{"formula": "W2Fr2O7", "sg": "I-4", "xc": "ML-r2SCAN", "remark": "without LO-TO splitting", "highest Γ-point phonon frequency [cm⁻¹]": 971}
{"formula": "AlZn4Ag(1 0 -1)", "sg": "C2/c", "xc": "ML-r2SCAN", "vacuum work function [eV]": 4.2}
{"formula": "LiC5H3O4N2·H2O", "sg": "P1", "xc": "ML-r²SCAN and r²SCAN+rVV10", "electronic contribution to the dielectric constant": 2.7}
{"formula": "Bi2Ir(0 1 0)", "sg": "P2_1/c", "xc": "ML-r²SCAN+rVV10", "surface formation energy [J m-2]": 1.1}